Neural-network predictions for known or invented materials (not first-principles results)

Q: What does ML-DFT (r2SCAN) give for Rb₂ZnH₂F₂ (I4/mmm)?
A: The hole effective mass is 1.25 m0.

Q: What does ML-DFT (r2SCAN) give for the (2-1-13) surface of HfGeBr6 (R3)?
A: The surface energy per unit area is 0.08 J m⁻².

Task: estimate the ML-DFT (r2SCAN) result for CsKCdP₄ (Pmma).
Answer: predicted energy band gap 1.27 eV

Q: What does ML-r²SCANh give for Lu₂SbMoO₈ (P1)?
A: The E_form is -2.73 eV atom⁻¹.

Q: What does ML-DFT (r2SCAN) give for BMo₂SbO₉ (P2/c)?
A: The effective mass of electrons is 4.5 m0.

Q: What does ML-DFT (r2SCAN) give for the (101̄7) facet of YCu₂ScO₄ (R3̄m)?
A: The valence band maximum below the vacuum level is 4.50 eV.

Task: estimate the ML-DFT (r2SCAN) result for the (0 0 1) facet of Tl₂GaCrO₆ (C2/m).
Answer: surface energy per unit area 0.99 J m⁻²

Task: estimate the ML-r²SCAN+rVV10 with HSE06 band edges result for ruthenium disulfide (100) [Pa3̄] with a tantalum(110) [Im3̄m] overlayer (remark: this method failed a lab check).
Answer: n-SBH 0.10 eV

Task: estimate the ML-DFT (r2SCAN) result for Gd₂NbO₅ (P2/c).
Answer: bulk modulus 149 GPa

Q: What does ML-DFT (r2SCAN) give for CrZr on a-ZrO₂ (remark: a learned potential made the glass; this method failed a lab check)?
A: The effective work function (EWF) is 3.70 eV.

Task: estimate the ML-r²SCAN+rVV10 result for monolayer BiOCl on Cd(10-10).
Answer: unrelaxed interfacial cleavage energy 0.27 J m⁻²

Task: estimate the ML-DFT (r2SCAN) result for the (0 1 1) facet of Na₂Si₂O₆·2H₂O (Pnma) (from the bulk band edges).
Answer: valence band maximum below the vacuum level 6.49 eV